Estimated by a model fitted to DFT

hexagonal GaN, La on Ga's site next to interstitial Ni
functional: estimated HSE06
stabilization energy of the pair in La_Ga(0) + Ni_i(+1) → La_Ga–Ni_i(+1): 0.25 eV

sinoite (Si2N2O), first-neighbour pair formed by interstitial Ni and the P_Si substitutional defect
functional: ML-HSE06
binding energy (positive if they attract) (P_Si(+1) + Ni_i(0) → P_Si–Ni_i(+1)): 0.39 eV

monoclinic HfO2, Na on the Hf sublattice in the first coordination shell of a single In atom replacing Hf
functional: estimated HSE06
remark: shallow levels aren't counted
CBM-referenced depth of ε(-1/-2): 4.47 eV

ZB GaAs, Mg on the Ga sublattice as a nearest neighbour of interstitial C
functional: estimated HSE06
complex binding energy, Mg_Ga(-1) + C_i(+1) → Mg_Ga–C_i(0): 0.76 eV

rutile TiO2 (space group P42/mnm), Hf_Ti-Mn_Ti complex
functional: estimated HSE06
remark: shallow levels aren't counted
transition level above valence band (0/-1): 1.76 eV

zinc-blende SiGe, C on Si's site next to In on Ge's site, an ordered alloy
functional: ML-predicted HSE06
pair binding energy (C_Si(0) + In_Ge(-1) → C_Si–In_Ge(-1)): 0.52 eV

4H-SiC, first-neighbour pair formed by P substituting for Si and the Li_i defect
functional: ML-estimated HSE06
remark: shallow levels aren't counted
energy of the +2/0 transition below the conduction band bottom: 0.74 eV

alpha-quartz SiO2 (space group P3221), interstitial K next to interstitial Li
functional: ML-predicted HSE06
binding energy of the 0 complex: 2.09 eV

alpha-quartz GeO2 (space group P3121), complex of S at a site normally held by O and one F atom in an interstitial position at nearest-neighbour separation
functional: ML-estimated HSE06
binding energy of the pair in charge state +1: 2.88 eV

zinc-blende ZnTe, magnesium replacing a zinc atom next to a C_i interstitial
functional: ML-estimated HSE06
remark: shallow levels aren't counted
transition level above valence band (+2/+1): 0.28 eV

alpha-Al2O3 (space group R-3c), nearest-neighbour pair of the Fe-on-Al substitution and a single C interstitial
functional: estimated HSE06
remark: shallow levels aren't counted
0/-1 thermodynamic level (from VBM): 4.32 eV

diamond cubic Si (space group Fd-3m), interstitial Mn next to interstitial Na
functional: ML-HSE06
binding energy (positive if they attract) (Mn_i(0) + Na_i(+1) → Mn_i–Na_i(+1)): 0.26 eV

2H-WSe2 (space group P63/mmc), complex of one In atom in place of a host W atom and substitutional Si on the Se site at nearest-neighbour separation
functional: surrogate HSE06
remark: shallow levels aren't counted
0/-1 thermodynamic level below the CBM: 0.97 eV

Hf0.5Zr0.5O2 in hafnia's polar orthorhombic form, with Hf and Zr in alternate (001) planes, Ti-on-Hf substitution as a nearest neighbour of Ba on the Hf sublattice
functional: ML-estimated HSE06
reaction energy gain for Ba_Hf(-2) + Ti_Hf(-1) → Ba_Hf–Ti_Hf(-3): -0.02 eV

cubic diamond (C), Ag_C-V_C pair
functional: ML-estimated HSE06
binding energy (positive if they attract) (Ag_C(0) + v_C(0) → Ag_C–v_C(0)): 9.26 eV

zinc-blende ZnS, interstitial Hf atom, q = +4
functional: ML-estimated HSE06
kinetic barrier to long-range diffusion: 1.83 eV